# Approximate values from a learned model for materials that may not exist (not calculations)

Calculations on zirconium vanadate (C2/c) with ML-DFT-r2SCAN yield a shear modulus G of 35.7 GPa.